ML-r2SCAN with HSE06's shift predicts that a-Ga35Sb13Se52 (at.%) (remark: a learned potential made the glass; this method failed a lab check) has a predicted Tauc gap of 1.33 eV.
ML-r²SCAN predicts that the (01-18) surface of yttrium sesquisulfide (Y2S3) (R-3c, no. 167) has a valence band maximum below the vacuum level of 5.91 eV.
ML-RPBE gives the (311) surface of MnRhSe4 (Fmm2, no. 42) a DFT-RPBE adsorption energy E_ads of H of -0.13 eV.
ML-HSE predicts that a substitutional Nb impurity at the Mo site (NbMo) in WMoSe2S2 (P-6m2, no. 187) (remark: further charges may be stable) has a charge-state transition level (0/−) referenced to the VBM of 0.06 eV.
ML-r²SCAN gives the (01-12) surface of Y6Ga4Te9Se6 (R-3, no. 148) an E_ads(O) from r2SCAN of 0.21 eV.
ML-r2SCAN+rVV10 gives Ga(010) bonded to YAlO3(001) (remark: this method failed a lab check) a reversible work per unit area to separate the interface into two free surfaces of 1.10 J/m².
ML-r2SCAN+rVV10 gives a dilute Hf impurity in antimony (Sb) (R-3m, no. 166) a solution energy E_sol (elemental solute reference) of 0.71 eV.
ML-r²SCAN gives Ir78La22 amorphous alloy (at.%) (remark: a learned potential made the glass) an energy of formation of -0.34 eV per atom.
ML-r2SCAN+rVV10 gives LaH3Bi (Cmcm) a plasma frequency of 3.56 eV.
ML-HSE06 + SOC gives Al0.4375Ga0.5625As0.8125Sb0.1875/Cd0.4375Mg0.5625S0.0625Se0.9375 on InP(001) (remark: this method failed a lab check) a CBM of the second layer relative to the first layer of -0.29 eV.
ML-r²SCAN predicts that the (331) surface of TiAl (Fm-3m) has a r2SCAN-calculated adsorption energy E_ads for OH of -1.83 eV.
ML-r2SCAN+rVV10 predicts that CsAgTlCl3 (P21/m, no. 11) has a me* of 0.75 m_0.